Machine-learning estimates for known or invented materials (not simulated directly).

Crystal, Symmetry, Method, Estimated band gap [eV]
Y6Al6CuAu, F-43m, ML-r2SCAN, 0.0
NaAgSiF6, Pnma, ML-rev-vdW-DF2, 3.1
YMg4Pt5, P4/mmm, ML-r2SCAN, 0.0
Sc8H7, Fm-3m, ML-r2SCAN, 0.0
Zr6WRh5, Immm, ML-r2SCAN, 0.0
Sr4Cu7AgGe2P6, P-4m2, ML-r2SCAN, 0.0
GaW7, Im-3m, ML-PBEsol, 0.0
Ca2LaAsO6, R3, ML-r2SCAN, 4.3
Mg10In3Ga3, P42/nmc, ML-r2SCAN, 0.0
TlGa5Te8, P2, ML-r2SCAN+rVV10, 0.9
CaCrCoSi2, P4/nmm, ML-r2SCAN, 0.0
Ca3Al2P4, C2/c, ML-r2SCAN, 1.5
VCo5Ge4, I-4c2, ML-r2SCAN, 0.0
ordered Sn0.5Ge0.5, P21/m, ML-r2SCAN, 0.0
TiRhPt2, Cmmm, ML-r2SCAN, 0.0
NaClO4, Cmcm, ML-r2SCAN+rVV10, 6.7